Surrogate-model predictions

film of Na (100) on SrMg (100)
functional: ML-r²SCAN+rVV10
work of separation per unit area: 0.88 J/m^2